Predictions of a model fitted to DFT for real and hypothetical materials (not calculations)

We ran ML-PBE0 on K$_{2}$Li$_{3}$I$_{2}$Br$_{3}$ in Pnma and found that its estimated energy gap is 5.83 eV.
We ran ML-r2SCAN+rVV10 with HSE06 band edges on CsCl-type PrMg (100) deposited on hexagonal MoTe$_{2}$ (0001), lattice match 2 (remark: this method failed a lab check; 4f levels left out) and found that its Schottky barrier Φ$_{n}$ is 0.34 eV.
When antisite Se on the Cd sublattice in Cd$_{4}$Se$_{3}$S in Pmn2$_{1}$ is calculated with ML-r2SCAN+rVV10 with HSE06 band edges (remark: further charges may be stable), the (0/-) acceptor level above the valence band is 1.61 eV.
We ran ML-r2SCAN+rVV10 on Cs3Na3B6Cl16F8 in Cm and found that its m$_{e}$* is 0.67 m0.